Estimates, from a fitted model

For each compound: ML-estimated shear modulus μ [GPa]; ML-estimated thermal conductivity λ [W m⁻¹ K⁻¹]
ScTiAgSe4 is 22 0.73
Li3I2Cl is 14 0.97
Gd2BaAl2Te7 is 18 0.54
Eu2MnAs2 is 30 2.10
F is 3.5 2.33
TiFe0.665Rh0.475Ru0.025Sb is 63 8.0
SbH5 is 4.3 3.47
Al0.2Ni4.8Sb is 63 23.1
HfNbCrO6 is 110 3.46
cubic NbC0.7712Cd0.1928 [Fm-3m, #225] is 130 21.1
Sr3Bi4O9 is 25 1.43
AsTi2 is 72 9.7
PdCu2 is 46 215
Zr0.82Ni2Si2.18 is 90 36.1
Ge2Sb2O is 16 2.93
Ni0.86Zn0.11Bi0.99As0.51Ta0.51O5 is 49 1.47
Nb3Si2 is 120 24.6
Mg0.23Ni0.77O is 100 17.6
V1.4B0.6Al20.2 is 44 23.9
P2RuS is 90 19.3
InAl2Sc2 is 50 27.1
Nb6Fe7 is 90 8.0
O3H2 is 7.5 2.88
P2Au is 41 2.69